Estimated by a model fitted to DFT

crystal & functional & remark & work of separation [J/m²] \\
\hline
monoclinic Ti$_{8}$Se$_{3}$(20$\bar{1}$)/orthorhombic V$_{3}$B$_{4}$(110) junction & estimated r²SCAN+rVV10 & - & 4.47 \\
cubic Nb$_{3}$Sn(111)/emplectite BiCuS$_{2}$(001) junction & estimated r²SCAN+rVV10 & this method failed a lab check: work of separation & 3.1 \\
Pm-3m NdB6(111) on Pm-3m ScPd3(111) & estimated r²SCAN+rVV10 & - & 3.33 \\
cubic Ca(111)/orthorhombic Ca$_{2}$Ge(011) junction & estimated r²SCAN+rVV10 & this method failed a lab check: work of separation & 0.99 \\
monoclinic Pt$_{3}$Si(11$\bar{1}$)/cubic GaN(111)A junction & estimated r²SCAN+rVV10 & this method failed a lab check: work of separation & 3.48 \\
cubic LaRh$_{2}$(100)/face-centered cubic Ni(100) junction & estimated r²SCAN+rVV10 & - & 3.54 \\
cubic YB$_{12}$(111)/tetragonal Ir$_{3}$Si(101) junction & estimated r²SCAN+rVV10 & - & 5.31 \\
L21 Co$_{2}$FeAl(111)/rhombohedral Th$_{3}$N$_{4}$(0001) junction & estimated r²SCAN+rVV10 & this method failed a lab check: work of separation & 3.25 \\
rhombohedral Ni$_{3}$S$_{2}$(01$\bar{1}$2)/hexagonal Pt$_{2}$Si$_{3}$(0001) junction & estimated r²SCAN+rVV10 & - & 2.74 \\
Cmmm Nb5B6(010) on Pm-3m TbZn(100) & estimated r²SCAN+rVV10 & - & 3.74 \\
Ir(001) on AlF$_{3}$(11$\bar{2}$0) & estimated r²SCAN+rVV10 & this method failed a lab check: a work of adhesion's change between two substrates & 0.32 \\
cubic LaPd$_{3}$(111)/TaN(11$\bar{2}$0) [P$\bar{6}$m2] junction & estimated r²SCAN+rVV10 & - & 3.49 \\
Im-3m Fe(110) on Pm-3m ErMg(111) & estimated r²SCAN+rVV10 & - & 3.05 \\
monoclinic TaSe$_{3}$(001)/cubic HfPdSn(110) junction & estimated r²SCAN+rVV10 & this method failed a lab check: work of separation & 1.49 \\
F-43m GaAs(110) on I-42d MgSiAs2(110) & estimated r²SCAN+rVV10 & - & 0.91 \\
hexagonal Zr$_{5}$Si$_{3}$(10$\bar{1}$0)/tetragonal FePd(001) junction & estimated r²SCAN+rVV10 & - & 4.1 \\
trigonal MgBe$_{2}$N$_{2}$(0001)/hexagonal ZnO(11$\bar{2}$0) junction & estimated r²SCAN+rVV10 & - & 1.72 \\
Mg(0001) on SiC(10−10) (4H structure) & estimated r²SCAN+rVV10 & this method failed its lab check & 2.4 \\
CrB-type NiB(111)/β-Mo$_{2}$N(100) junction & estimated r²SCAN+rVV10 & - & 3.51 \\
cubic Rb2SnCl6(110)/cubic Cs2PtCl6(110) stack & estimated r²SCAN+rVV10 & - & 0.38 \\
CsCl-type YbIn(110)/orthorhombic IrSi(010) junction & estimated r²SCAN+rVV10 & - & 2.86 \\
P63/mmc Zn(0001) on P-3m1 AgScSe2(10-12) & estimated r²SCAN+rVV10 & this method failed a lab check: work of separation & 0.71 \\
L21 Co$_{2}$FeAl(111)/orthorhombic Y$_{3}$Ge$_{4}$(001) junction & estimated r²SCAN+rVV10 & - & 3.33 \\
bcc Na(110)/monoclinic Ni$_{3}$Sn$_{4}$(20$\bar{1}$) junction & estimated r²SCAN+rVV10 & - & 1.28 \\